Learned estimates of DFT results for materials that may not exist.

Calculations on Si$_\text{Ga}$ in Ba$_2$Ga$_6$O$_{11}$ in Pnnm, no. 58 with ML-DD-RSH-CAM (remark: further charges may be stable) yield a charge-state transition level (0/+1) referenced to the VBM of 6.27 eV. Calculations on YIn in contact with InP(110) with ML-r²SCAN with HSE06 band edges (remark: this method failed a lab check) yield an E$_c$ − E$_F$ at the interface of 0.12 eV.